triclinic ScNpO4(OH)2 in No. 2; ML-r2SCAN meta-GGA; bulk modulus 76 GPa
amorphous Ta49Si34W17 oxide; ML-r2SCAN+rVV10 (remark: a learned potential made the glass); density 5.37 g/cm³
glassy Ge27Sb20Se17Te36; ML-HSE06 hybrid DFT (remark: a learned potential made the glass); estimated gap without tail states 1.35 eV
cubic HfGe53 in No. 216; ML-HSE06 hybrid DFT; static permittivity 16.1
orthorhombic Mg3(BSe3)2 in No. 58, Se_{i} defect, at the chemical potential limit most favorable to the defect; ML-r2SCAN with HSE06 band edges (remark: further charges may be stable); formation energy with Fermi level in mid gap 1.32 eV
In0.25Ga0.75As0.75Sb0.25–Hg0.25Cd0.75S heterointerface, (001) orientation, at the in-plane lattice constant of InAs; ML-HSE06 + SOC (remark: this method failed a lab check); hole barrier from the first layer into the second 1.26 eV
orthorhombic Ba3AlF9 in No. 62; ML-r2SCAN meta-GGA; mean electron mass 0.55 electron masses
tetragonal Pb4Se3O in No. 123, neutral V_{Pb} defect, at the Pb-rich extreme; ML-r2SCAN+rVV10; defect formation energy 1.70 eV
amorphous Sn24Sb4Te46Se26; ML-r2SCAN meta-GGA (remark: a learned potential made the glass); static dielectric constant 31.6
orthorhombic La2InSi2 in No. 55; ML-r2SCAN meta-GGA; energy of formation -0.75 eV per atom
orthorhombic InAl3Se5 in No. 24; ML-r2SCAN+rVV10; bulk modulus 31.5 GPa
orthorhombic Y4TeN2 in No. 63; ML-r2SCAN+rVV10; estimated band gap 0.00 eV